Output of a DFT surrogate for materials that may not exist (not calculations):

ML-r²SCAN predicts that La2Ag2Ge3O10 [I4/mmm] has a gap slope with pressure of 2 meV/GPa.

ML-HSE06 predicts that a phosphorus-site vacancy in MgGeAsP [No. 9] (remark: further charges may be stable) has a transition level below conduction band (0/-1) of 0.97 eV.

ML-r²SCAN predicts that Ba5LaTi4Sn2 [No. 186] has a colour CIELAB (L*) of 75.5.

ML-r²SCAN predicts that Mg2Ge8In [No. 44] has an interband ε2 (3 eV) of 20.9.

ML-r2SCAN+rVV10 gives Tl(0001) on CaF2(111) (fluorite structure) a spacing of 3.00 Å.

ML-r²SCAN gives Au3Mn3VS8 [No. 166] a spin polarisation of current of 94 %.

ML-r²SCAN predicts that RhIrO4 [No. 2] has an interband ε2 (1.5 eV) of 9.6.

ML-r²SCAN predicts that Y2MnZrS6 [No. 14] (at 300 K) has an isochoric heat capacity of 1.80 MJ/(m³ K).